Machine-learning estimates, not calculations

When Nb<sub>3</sub>B<sub>2</sub>(100)/RuO<sub>2</sub>(110) is calculated with surrogate r2SCAN+rVV10, the work of separation is 4.9 J/m². When PbF<sub>2</sub>(110)/Cs<sub>2</sub>PbCl<sub>6</sub>(110) is calculated with surrogate r2SCAN+rVV10, the work of separation is 0.18 J/m². When ScAl<sub>3</sub>(111)/AuI(001) is calculated with surrogate r2SCAN+rVV10 (remark: this method failed a lab check: work of separation), the work of separation is 0.41 J/m². We ran surrogate r2SCAN+rVV10 on AgGaSe<sub>2</sub>(110)/LaSeF(10-14) and found that its work of separation is 0.66 J/m². We ran surrogate r2SCAN+rVV10 on the delafossite-type PdCoO<sub>2</sub>(01−12)/TiAl(101) interface (remark: this method has passed no lab check, and failed one on pairs that react) and found that its work of separation is 3.55 J/m². When P4/mmm CoPt(100) on P6/mmm TaB2(10-12) is calculated with surrogate r2SCAN+rVV10, the work of separation is 4.08 J/m². We ran surrogate r2SCAN+rVV10 on CrB<sub>4</sub>(101)/Ag<sub>2</sub>O<sub>3</sub>(010) (remark: this method failed a lab check: work of separation) and found that its work of separation is 6.21 J/m². When Ta(110)/Cr(100) is calculated with surrogate r2SCAN+rVV10, the work of separation is 3.55 J/m².